# Surrogate-model predictions for possibly hypothetical materials

With ML-r2SCAN, we obtain for strontium pyroantimonate (Sr2Sb2O7) (No. 63) a shear modulus of 79 GPa.

Calculations on IrFe3Sc2 (No. 194) with ML-r2SCAN yield a plasma frequency of 2.59 eV.

Calculations on amorphous Ge21Sb20S59 with an ML model of a learned potential yield a density ρ of 3.48 g/cm³.

With ML-HSE06, we obtain for Si7B (No. 215) an electronic contribution to the dielectric constant of 11.4.

Calculations on MgTiV2O8 (P-1) with ML-r2SCAN+U and HSE06 yield a total (electronic + ionic) dielectric constant of 25.1.

With ML-r2SCAN, from the Fermi surface, we obtain for Ac4N7 (No. 3) a ⟨ωp⟩ of 1.62 eV.

With ML-r2SCAN, we obtain for a solid solution of hafnium in ruthenium at a temperature of 500 K a GB segregation free energy of -0.48 eV.

With ML-r2SCAN+rVV10 with HSE06 band edges, we obtain for Br_{Se} in DyNaSe2 (No. 166) (remark: further charges may be stable; 4f levels left out) a (0/+1) donor level above the valence band of 2.58 eV.

With ML-r2SCAN, we obtain for PdV4 (No. 87) a plasma frequency of 3.64 eV.

With ML-r2SCAN, we obtain for LaRu5Si3 (P4/mmm) a plasma frequency of 3.66 eV.

With ML-r2SCAN+rVV10 with HSE06 band edges, we obtain for Ti(0001)/berlinite-type GaPO4(01−12) an n-SBH of 2.13 eV.

With ML-HSE06, we obtain for KBaCe2(CO3)4F (P63/mmc) a predicted band-gap energy of 4.58 eV.

Calculations on a CsS(101)/AlP(100) junction with ML-r2SCAN+rVV10 with HSE06 band edges yield a VBO (CsS − AlP) of -0.10 eV.

Calculations on the (151) surface of Sc3Hf (No. 63) with an ML model of the study of adsorption in HSE06 (starting from r2SCAN's structures) yield a HSE06 adsorption energy of CO of -3.88 eV.

Calculations on cubic CuI(111)A with a Ca3GeO(110) overlayer with ML-r2SCAN+rVV10 (remark: this method failed a lab check) yield a work of separation of 1.31 J m⁻².

With ML-HSE06, we obtain for MgFeO2 (P63/mmc) an electronic contribution to the dielectric constant of 4.06.

Calculations on a stack with a mixed oxide of tellurium (50%) and vanadium (50%) between amorphous SiO2 and amorphous HfO2 with ML-r2SCAN (remark: a learned potential made the glass; this method failed a lab check; the HfO2 is largely crystalline) yield a threshold voltage shift ΔVth of -0.665 V.

With ML-HSE06, we obtain for Cl_{O} in Ca3GeO (No. 221) (remark: further charges may be stable) a (0/+1) donor level above the valence band of 0.40 eV.

With ML-r2SCAN with HSE06 band edges, we obtain for the Ca5Si3–GaN(000-1) interface (remark: this method failed a lab check) an n-SBH of 1.26 eV.

With ML-r2SCAN+rVV10, we obtain for amorphous Te53Zn47 oxide (remark: a learned potential made the glass) a density ρ of 5.54 g/cm³.

Calculations on BiOBr monolayer contacted by Pb(111) with ML-r2SCAN+rVV10 with HSE06 band edges (remark: this method failed a lab check) yield an n-SBH of -0.43 eV.

Calculations on Zn4SiO6 (I-42d) with ML-DD-r2SCANH with spin-orbit coupling yield a predicted band-gap energy of 5.33 eV.

Calculations on V_{Hf}^{0} in HfAg2O3 (No. 12) (in the hafnium-rich limit) with ML-r2SCAN yield a formation enthalpy of 13.64 eV.

With ML-r2SCAN+rVV10 with HSE06 band edges, we obtain for P-4m2 AlGaAs2(100) [zincblende (110)] on I4mm Pb2ZrTiO6(100) [perovskite (110)] a VBO (AlGaAs2 − Pb2ZrTiO6) of 2.49 eV.